Estimates, from a fitted model

ML-estimated compression modulus [gigapascals]
LiBrO3 is 30.4
ErGa1.88Al0.12 is 80
Sc3Y5O12 is 160
K2Rb2CuCl6 is 16.7
Zr3Al0.9Y0.1CN is 166
cubic Zn0.87Fe0.13Se [No. 216] is 61
Mn0.3Cs1.7NaScF6 is 42.1
BaYGaF8 is 58
Y2Ge4N6C is 113
Ta2SnN is 204
BaTi3GeO9 is 123
Rb0.8Cs0.2ReO4 is 19.1
HoNO4 is 90
Mn2Al5BiAs2O16 is 100
MnPd2O4 is 163
SrLa3Ag2P6Ir6 is 135
Ca2Sn3Ge3Te2O17 is 68
Cs2Co3P4O21 is 30.2
Ge136N24 is 69
Rb(FeSe3)4 is 26.5
Sr2Cu2Mo2ZnO2 is 96
PbInO2Br is 52
KCrSi2O6 is 105
Mg2.94Fe0.06Sb1.4925Bi0.4975Te0.01 is 43.2